Machine-learning estimates, not calculations

[estimated r²SCAN+rVV10] zirconium monosilicide (001) (Cmcm) on top of bismuth triiodide (0001) (R-3) (remark: this method failed a lab check: work of separation): work of separation = 0.81 J/m²
[estimated r²SCAN+rVV10] Ba5Nb4O15(0001) (P-3m1) on top of zinc chloride (110) (Pna21): work of separation = 0.31 J/m²
[estimated r²SCAN+rVV10] BaPd(010) (Cmcm) on top of AlInAs2(100) (P-4m2) [zincblende (110)] (remark: this method failed a lab check: work of separation): work of separation = 0.94 J/m²
[estimated r²SCAN+rVV10] YRh2(110) (Fd-3m) on top of Ta6S(10-1) (C2/c): work of separation = 4.43 J/m²
[estimated r²SCAN+rVV10] P63/mmc Mo2GaC(10-10) on I41md NbP(101): work of separation = 2.43 J/m²
[estimated r²SCAN+rVV10] dinickel silicide (001) (Pnma) on top of indium borate (10-11) (R-3c) (remark: this method failed a lab check: work of separation): work of separation = 1.37 J/m²
[estimated r²SCAN+rVV10] yttrium dihydride (111) (Fm-3m) on top of gallium germanium telluride (0001) (R-3m) (remark: this method failed a lab check: work of separation): work of separation = 0.45 J/m²
[estimated r²SCAN+rVV10] boron arsenide (110) (F-43m) on top of zirconium silicate (110) (I41/amd): work of separation = 0.47 J/m²
[estimated r²SCAN+rVV10] lead telluride (110) (Fm-3m) on top of RbNdO2(10-14) (R-3m): work of separation = 0.52 J/m²
[estimated r²SCAN+rVV10] P-6m2 WC(10-11) on Pnma TiSi(110): work of separation = 4.04 J/m²
[estimated r²SCAN+rVV10] Fm-3m Ca(110) on Cmcm YGe(010): work of separation = 1.45 J/m²
[estimated r²SCAN+rVV10] LiPd(10-11) (P-6m2) on top of Hf3AlN(001) (Cmcm): work of separation = 2.72 J/m²
[estimated r²SCAN+rVV10] YRh2(110) (Fd-3m) on top of gold(111) (Fm-3m): work of separation = 3.28 J/m²
[estimated r²SCAN+rVV10] Ti4O5(100) (I4/m) on top of tantalum carbide (100) (Fm-3m): work of separation = 1.96 J/m²
[estimated r²SCAN+rVV10] HgIn(10-14) (R-3m) on top of Ta3B2(100) (P4/mbm): work of separation = 2.37 J/m²
[estimated r²SCAN+rVV10] neodymium oxysulfide (0001) (P-3m1) on top of zinc oxide (10-10) (P63mc): work of separation = 1.18 J/m²